Provenance: each value below was estimated by a machine-learned model emulating the named method, and none was calculated or measured. Some random noise has been added.

With ML-estimated HSE, the complex binding energy (neutral defects, energy cost of separating the pair) for In on Ge's site next to interstitial Ru in diamond-cubic Ge (Fd-3m) is 1.3 eV.
If you need the E_b for neutral defects (positive means attraction) for the Mn–Cu complex (Mn_i–Cu_Ge) in diamond-cubic germanium (Fd-3m), ML-estimated HSE gives 1.6 eV.
The short answer is that the ML-estimated r²SCAN segregation energy (dopant energy at the best interface site minus that inside the semiconductor) for substitutional C on the Ge site in the interfacial region of NiSi2/Ge(001) (remark: an idealized interface) is about -0.4 eV.
ML-estimated HSE | a vacancy of Ge next to N on Ge's site in zinc-blende SiGe (F-43m, an ordered alloy) | binding energy E_b (neutral pair from neutral constituents, energy cost of separating the pair) | about 2.4 eV
If ML-estimated r²SCAN+rVV10 is used for the Ni(111)/HfO2(001) (baddeleyite type) stack with 1.3e15 S atoms per square centimetre between the layers (remark: this method failed a lab check: a work of adhesion's change between two substrates), the resulting relaxed work of separation is 0.3 J/m^2.
With the ML-estimated HSE functional, the total binding energy (fully separated minus clustered, neutral charge states throughout) for a complex of one vacancy and three Bi and one S on adjoining lattice sites in Ge works out to about 6.80 eV.
